| compound | symmetry | method | VB spin splitting [meV] |
|---|---|---|---|
| Li4Al2RhF14 | Aea2 | ML-r2SCAN with spin–orbit coupling | 0.0 |
| Ga16H18N2O | P-1, No. 2 | ML-r2SCAN with spin–orbit coupling | 0.0 |